Surrogate-model predictions

crystal, method, remark, work of separation [J/m²]
Cu2HgSiS4(010)/CaCN2(11-20) interface, ML-r²SCAN+rVV10, -, 0.49
FeF2(110)/Rb2P3(111) interface, ML-r²SCAN+rVV10, -, 0.79
As2Te3(001)/Bi2Te2Se(0001) interface, ML-r²SCAN+rVV10, -, 0.29
R-3m PdCoO2(0001) on R3c BiAlO3(11-20), ML-r²SCAN+rVV10, this method failed a lab check: work of separation, 2.59
AgBr(110)/AlF3(10-14) interface, ML-r²SCAN+rVV10, -, 0.46
IrO2(110)/Mo2N(001) interface, ML-r²SCAN+rVV10, -, 3.58
Al3Sc(111) on Sr-ended SrZrO3(010) (orthorhombic perovskite structure), ML-r²SCAN+rVV10, this method failed a lab check: a work of adhesion's change between two substrates, 1.07
Fm-3m PrH2(111) on P63/mmc ZrNi3(0001), ML-r²SCAN+rVV10, -, 2.38
Co2MnSi(211)/LaCu2(10-11) interface, ML-r²SCAN+rVV10, -, 3.09
Sn(100)/MgWO4(010) interface, ML-r²SCAN+rVV10, this method failed a lab check: work of separation, 0.31
Cmcm Pd3S(110) on Fm-3m NbC(100), ML-r²SCAN+rVV10, -, 2.24
P42/mnm IrO2(110) on Pnma Li3PO4(100), ML-r²SCAN+rVV10, this method failed a lab check: work of separation, 1.23
Cu(110)/VRh3(110) interface, ML-r²SCAN+rVV10, -, 3.96
Zn(0001) coating on BeO(10−10) (wurtzite type), ML-r²SCAN+rVV10, this method failed a lab check: a work of adhesion's change between two substrates, 0.38
LuPd(100)/ScAlN2(110) [wurtzite (10-10)] interface, ML-r²SCAN+rVV10, this method failed a lab check: work of separation, 2.21
hexagonal C(0001)/TiSe2(0001) interface, ML-r²SCAN+rVV10, -, 0.43